Estimates, from a fitted model

Columns: ML-estimated polycrystalline bulk modulus [GPa]; ML-estimated thermal conductivity [W/(m K)]
I4/mcm Mn5Si0.94P0.06B2: 168 11
aluminum orthovanadate (AlVO4): 120 4.4
Fd-3m Lu2Zr: 58 13
K3TeO2F5: 26.4 0.8
HAuO2: 54 6.1
Li0.99Sc0.01CeSi2: 71 2.6
W5Y: 232 31
TmHSeO5: 78 1.9
BaNi4Al8: 93 25
Cu3In: 116 120
Cs2.96Na0.04Bi: 11.8 0.42
MnSe1.9Te0.1O5: 37.9 2.0
P4_2nm VTiCrO6: 161 3.8
Ni4V2S3.6Se5.4: 41.6 2.6
Mg0.962Al0.098Si0.752Ge0.188O2.989: 152 4.0
P6/mmm CeAlNi4: 139 15
SnCr2Te4: 42.6 1.2
K2P5F21: 10.1 1.4
Ti2Ce: 60 9
CeVO3.8H0.2: 113 2.0
Rh4Cu2Ca: 156 31
Cu5RbTe3: 39.8 0.8
AuYYbSe3: 58 1.0
Al2TaSbO8: 224 7.9